crystal, space group, functional, paramagnetic Curie temperature θ_p [K]
MnIr₂Cu₈, Immm, ML-r2SCAN, -68